Output of a DFT surrogate for possibly hypothetical materials

Ba2CuTaTe5 [Pm]
functional: ML-r²SCAN
plasma frequency: 0.9 eV

CaCo4B [P6/m]
functional: ML-r²SCAN
plasma frequency: 3.0 eV

BaIn4Ga [Cmcm]
functional: ML-r²SCAN
plasma frequency: 4.6 eV

Hf3Mg5Nb2CuPt2 [No. 5]
functional: ML-r²SCAN
plasma frequency: 2.7 eV